Surrogate-model predictions

With surrogate r²SCAN+rVV10, we obtain for Cmcm SrSn (111) with a P6$_{3}$/mmc technetium (10$\bar{1}$1) overlayer a W$_{sep}$ of 2.6 J m-2.
Calculations on Fm$\bar{3}$m ceria (111) with a Pm$\bar{3}$m HfRu (100) overlayer with surrogate r²SCAN+rVV10 (remark: this method failed a lab check: work of separation) yield a W$_{sep}$ of 3.6 J m-2.